Predictions of a model fitted to DFT for materials that may not exist (not simulated directly):

When Ca4Al2Ge2AsP (space group #63) (evaluated at temperature T = 300 K) is calculated with ML-r2SCAN, the phonon frequency below which 90% of the heat is carried is 161 1/cm. We ran ML-r2SCAN+U on La3InO7 (space group #19) (evaluated at temperature T = 300 K) and found that its phonon frequency below which 90% of the heat is carried is 124 1/cm. When NaSmSe2 (space group #166) (evaluated at temperature T = 300 K) is calculated with ML-r2SCAN+rVV10, the phonon frequency below which 90% of the heat is carried is 119 1/cm. We ran ML-r2SCAN on CuCoPtS4 (space group #74) (evaluated at temperature T = 300 K) and found that its phonon frequency below which 90% of the heat is carried is 133 1/cm. When CsTlY2Se4 (space group P-6m2) (at 300 K) is calculated with ML-r2SCAN+rVV10, the phonon frequency below which 90% of the heat is carried is 138 1/cm. We ran ML-r2SCAN on Ca2Cu3O4F2 (space group #139) (evaluated at temperature T = 300 K) and found that its phonon frequency below which 90% of the heat is carried is 314 1/cm. When BaMgWO6 (space group C2) (at 300 K) is calculated with ML-r2SCAN+U, the phonon frequency below which 90% of the heat is carried is 149 1/cm. When ZrBr4 (zirconium tetrabromide) (space group #13) (evaluated at temperature T = 300 K) is calculated with ML-r2SCAN+rVV10, the phonon frequency below which 90% of the heat is carried is 106 1/cm. We ran ML-r2SCAN on Cs2LiMgAsSe (space group #12) (evaluated at temperature T = 300 K) and found that its phonon frequency below which 90% of the heat is carried is 122 1/cm. When YbYAu6O12 (space group P-1) (at 300 K) is calculated with ML-r2SCAN, the phonon frequency below which 90% of the heat is carried is 135 1/cm. We ran ML-r2SCAN on CuMgAs2O7 (space group P-1) (at 300 K) and found that its phonon frequency below which 90% of the heat is carried is 190 1/cm. When AgAlTi2O6 (space group C2/c) (at 300 K) is calculated with ML-r2SCAN, the phonon frequency below which 90% of the heat is carried is 468 1/cm. We ran ML-r2SCAN on Ca2Zn2O2SeS (space group #156) (evaluated at temperature T = 300 K) and found that its phonon frequency below which 90% of the heat is carried is 168 1/cm. We ran ML-r2SCAN on Dy2Lu3BiS3O3 (space group #6) (evaluated at temperature T = 300 K) and found that its phonon frequency below which 90% of the heat is carried is 188 1/cm. When HfCl4 (hafnium tetrachloride) (space group #2) (evaluated at temperature T = 300 K) is calculated with ML-r2SCAN+rVV10, the phonon frequency below which 90% of the heat is carried is 96 1/cm. When NaAlS2 (space group #166) (evaluated at temperature T = 300 K) is calculated with ML-r2SCAN, the phonon frequency below which 90% of the heat is carried is 261 1/cm. We ran ML-r2SCAN+U on CoMnV4O12 (space group C2/m) (at 300 K) and found that its phonon frequency below which 90% of the heat is carried is 391 1/cm. When NbVO4 (space group P21/c) (at 300 K) is calculated with ML-r2SCAN+U, the phonon frequency below which 90% of the heat is carried is 264 1/cm. We ran ML-r2SCAN on CuSeO4 (copper selenate) (space group #11) (evaluated at temperature T = 300 K) and found that its phonon frequency below which 90% of the heat is carried is 212 1/cm. We ran ML-r2SCAN on CaYNiSe3 (space group C2/m) (at 300 K) and found that its phonon frequency below which 90% of the heat is carried is 118 1/cm. We ran ML-r2SCAN on Ag2TiO3 (silver titanate) (space group #62) (evaluated at temperature T = 300 K) and found that its phonon frequency below which 90% of the heat is carried is 431 1/cm. We ran ML-r2SCAN on Ce3Hf4Te2N8 (space group #164) (evaluated at temperature T = 300 K) and found that its phonon frequency below which 90% of the heat is carried is 175 1/cm. We ran ML-r2SCAN on Na2CaIn2S5 (space group #8) (evaluated at temperature T = 300 K) and found that its phonon frequency below which 90% of the heat is carried is 132 1/cm. We ran ML-r2SCAN on MgSnF6 (space group R-3) (at 300 K) and found that its phonon frequency below which 90% of the heat is carried is 191 1/cm.